These calculated values have been blurred a little, so none is exact.

Entry for a Σ = 3 (112) boundary in molybdenum with the atom at its spacious site removed (2-fold cell): approximate LDA (Quantum ESPRESSO, on a learned potential's structure) energy of segregation per defect = -0.38 eV.
According to approximate HSE06 + spin-orbit coupling, the band offset CBM(In0.0625Ga0.9375As0.8125P0.1875) − CBM(Al0.4375Ga0.5625As) for the Al0.4375Ga0.5625As/In0.0625Ga0.9375As0.8125P0.1875 interface, pseudomorphic on Al0.9375Ga0.0625As(001) equals about -0.20 eV.
In the approximate DFT-HSE06 description of an indium substitutional paired with a fluorine interstitial defect in diamond cubic Si (No. 227), the binding energy (Fermi level in the middle of the gap, positive means attraction) is 1.17 eV.
Approximate DFT-r2SCAN puts the metastable (0/-) level relative to the valence band maximum for a lanthanum atom occupying a zirconium lattice site paired with a lanthanum atom occupying a zirconium lattice site in ordered Hf0.5Zr0.5O2 (No. 7, an ordered alloy) (remark: La_Zr–La_Zr(0) has rearranged away from the named sites; the host may rearrange around La_Zr–La_Zr(0)) at about 0.40 eV.
The approximate DFT-HSE06 data give the (-/3-) level's depth below the conduction band minimum for a lanthanum atom occupying an aluminum lattice site paired with an aluminum vacancy in α-Al2O3 (remark: La_Al–v_Al(-3) may not be converged; La_Al–v_Al can rearrange into a lower defect) as about 5.74 eV.
For a system consisting of Se substituting for Ge in the amorphous Ti0.50(Si,Ge)0.50 contact film on Si0.5Ge0.5 (site 17 with 5 Ti, 1 Ge and 3 Si neighbors, wide sample 3), the approximate r2SCAN (VASP, unrelaxed) ΔΦBn is about -0.03 eV.
Evaluating the (2+/0) level's depth below the conduction band minimum for a chlorine atom occupying a tellurium lattice site paired with an indium atom occupying a cadmium lattice site in zinc-blende CdTe (No. 216) with approximate DFT-HSE06 gives about 0.7 eV.
For interstitial hydrogen at the interface of Si0.75Ge0.25 grown on (001)-oriented silicon (0.84×10¹⁴ per cm²) (remark: the alloy is an ordered stand-in), the E(impurity at interface) − E(impurity in bulk Si) at the approximate DFT-r2SCAN level of theory is about 0.01 eV.
The approximate DFT-HSE06 prediction for the [0 1 0] migration barrier of Zr migration by the vacancy mechanism in Ga2O3 (C2/m, β-phase, on Ga's site, paired with a vacancy of Ga, charge -2) (remark: r2SCAN's barrier changed by -0.36 eV from the smaller supercell to the larger, so it may not be converged in the cell's size) is 1.61 eV.
The predicted highest transition-state energy among solute hops for diffusion of beryllium-site titanium via beryllium vacancies in wurtzite BeO (No. 186, net charge 0), using approximate DFT-r2SCAN, is about 0.9 eV.
In the approximate DFT-r2SCAN description of the In0.5Al0.5P/In0.5Ga0.5P(001) heterojunction with an interfacial S_P defect (0.78×10¹⁴ per cm²), the interface segregation energy with respect to a bulk-like site in In0.5Ga0.5P is about -0.04 eV.
What does approximate dielectric-dependent hybrid + spin-orbit coupling give for the band offset CBM(Ba0.5Pb0.5HfO3) − CBM(BaZrO3) of the BaZrO3/Ba0.5Pb0.5HfO3 interface, pseudomorphic on SrZr0.5Hf0.5O3(001) (remark: this method failed a lab check: barrier for electrons)? about 0.07 eV.
In the approximate DFT-HSE06 description of a tellurium atom occupying an antimony lattice site paired with a zinc atom occupying a gallium lattice site in zinc-blende GaSb, the binding energy (neutral pair from neutral constituents, positive means attraction) is about 0.93 eV.
Result for a phosphorene/HfS3 heterobilayer (remark: this method failed a lab check: barrier for holes), approximate r2SCAN+rVV10 with HSE06 band edges level, band offset VBM(HfS3) − VBM(phosphorene): -1.6 eV.
The hole injection barrier for ZrO2 covered by largely disordered NiTi, interfacial oxygen 2 nm⁻² (remark: a learned potential made the glass; doubtful), according to approximate r2SCAN with HSE06 band edges, is about 4.1 eV.
[approximate DFT-HSE06] The binding energy (neutral pair from neutral constituents, positive means attraction) for B on Si's site next to a vacancy of N in β-Si3N4 (P63/m) is 4.80 eV.
The approximate PBE0 result for the (+/0) level relative to the valence band maximum of a beryllium atom occupying an aluminum lattice site paired with a hafnium atom occupying an aluminum lattice site in 2H-AlN is about 1.28 eV.
